Rough figures, taken from calculations and perturbed at random

Within approximate HSE, Au_Si–C_Si in diamond cubic Si is found to have a complex binding energy ((Au_Si–C_Si)⁻ formed from Au_Si⁻ + C_Si⁰, energy released on pairing) of 0.29 eV.
Ca_Al–Cuᵢ in α-Al₂O₃ (R3̄c, no. 167) was studied in approximate HSE (remark: Ca_Al–Cu_i(+3) may not be converged), where its complex binding energy ((Ca_Al–Cuᵢ)³⁺ formed from Ca_Al⁰ + Cuᵢ³⁺, energy released on pairing) equals 0.74 eV.
Within approximate HSE, O_C–Va_C in 4H-SiC (P6₃mc, no. 186) is found to have a complex binding energy ((O_C–Va_C)⁰ formed from O_C⁰ + Va_C⁰, energy released on pairing) of 2.45 eV.
Sc_Ga–Va_Ga in wurtzite GaN was studied in approximate HSE (remark: Sc_Ga–v_Ga can rearrange into a lower defect), where its complex binding energy ((Sc_Ga–Va_Ga)⁺ formed from Sc_Ga⁰ + Va_Ga⁺, energy released on pairing) equals 0.04 eV.
F on O's site next to a vacancy of Zr in monoclinic ZrO2 (P21/c) was studied in approximate HSE (remark: F_O–v_Zr can rearrange into a lower defect; v_Zr can rearrange into a lower defect), where its complex binding energy ((F_O–Va_Zr)³⁻ formed from F_O⁺ + Va_Zr⁴⁻, energy released on pairing) equals 1.42 eV.
Within approximate HSE, Al_Ti–F_O in anatase TiO₂ is found to have a complex binding energy ((Al_Ti–F_O)⁰ formed from Al_Ti⁻ + F_O⁺, energy released on pairing) of 0.6 eV.
Lu_Hf–Fᵢ in monoclinic HfO₂ was studied in approximate HSE (remark: Lu_Hf–F_i(+1) can rearrange into a lower defect; the host may rearrange around Lu_Hf–F_i(+1); a lower state of Lu_Hf–F_i(+1) may be missing; Lu_Hf–F_i can rearrange into a lower defect; F_i(+1) can rearrange into a lower defect; F_i can rearrange into a lower defect), where its complex binding energy ((Lu_Hf–Fᵢ)⁺ formed from Lu_Hf⁰ + Fᵢ⁺, energy released on pairing) equals 1.3 eV.
F_O–N_O in hexagonal La₂O₃ (P3̄m1, no. 164) was studied in approximate HSE (remark: F_O–N_O(+2) has rearranged away from the named sites; the host may rearrange around F_O–N_O(+2); the host may rearrange around N_O(+1)), where its complex binding energy ((F_O–N_O)²⁺ formed from F_O⁺ + N_O⁺, energy released on pairing) equals 0.03 eV.
Within approximate HSE, N_O–Hᵢ in alpha-quartz GeO₂ is found to have a complex binding energy (Fermi level in the middle of the gap, energy released on pairing) of 1.81 eV.
Within approximate HSE, Mg on Si's site next to interstitial H in β-Si3N4 (P63/m) is found to have a complex binding energy ((Mg_Si–Hᵢ)⁻ formed from Mg_Si²⁻ + Hᵢ⁺, energy released on pairing) of 2.2 eV.
Within approximate HSE, C_B–Va_N in hexagonal BN (remark: C_B–v_N can rearrange into a lower defect) is found to have a complex binding energy ((C_B–Va_N)²⁻ formed from C_B⁻ + Va_N⁻, energy released on pairing) of 4.2 eV.
Within approximate HSE, Mg_Si–Naᵢ in α-quartz SiO₂ is found to have a complex binding energy ((Mg_Si–Naᵢ)⁰ formed from Mg_Si⁻ + Naᵢ⁺, energy released on pairing) of 2.03 eV.
Within approximate HSE, Si_Hf–Sr_Hf in monoclinic HfZrO₄ (Pc, no. 7) (an ordered alloy) (remark: the host may rearrange around Si_Hf–Sr_Hf(0)) is found to have a complex binding energy (neutral defects, energy released on pairing) of 1.92 eV.
Within approximate HSE, Hf_Ga–Va_Ga in monoclinic Ga₂O₃ (remark: Hf_Ga–v_Ga can rearrange into a lower defect; v_Ga can rearrange into a lower defect) is found to have a complex binding energy ((Hf_Ga–Va_Ga)⁰ formed from Hf_Ga⁺ + Va_Ga⁻, energy released on pairing) of 0.82 eV.
Within approximate HSE, Sr on La's site next to interstitial H in rhombohedral LaAlO3 (R-3c) is found to have a complex binding energy (neutral defects, energy released on pairing) of 4.98 eV.
Within approximate HSE, C_O–Mo_In in cubic In₂O₃ (remark: a level of C_O–Mo_In may be missing) is found to have a complex binding energy (neutral defects, energy released on pairing) of 1.81 eV.
Within approximate HSE, Mg on Ga's site next to O on P's site in zinc-blende GaP (F-43m) is found to have a complex binding energy (Fermi level at the conduction band minimum, energy released on pairing) of 0.95 eV.
P_Ge–Fᵢ in diamond-cubic Ge (Fd3̄m, no. 227) was studied in approximate HSE, where its complex binding energy ((P_Ge–Fᵢ)⁰ formed from P_Ge⁺ + Fᵢ⁻, energy released on pairing) equals 0.45 eV.
Al_Zn–Va_O in wurtzite ZnO (P6₃mc, no. 186) was studied in approximate HSE, where its complex binding energy (neutral defects, energy released on pairing) equals -0.97 eV.
F_O–Va_O in tetragonal SrTiO₃ was studied in approximate HSE (remark: sensitive to the host's soft mode; the perfect host can distort, which the reference lacks), where its complex binding energy ((F_O–Va_O)³⁺ formed from F_O⁺ + Va_O²⁺, energy released on pairing) equals 0.1 eV.
Within approximate HSE, Ga_Al–Li_Al in wurtzite AlN is found to have a complex binding energy ((Ga_Al–Li_Al)⁰ formed from Ga_Al⁰ + Li_Al⁰, energy released on pairing) of -0.7 eV.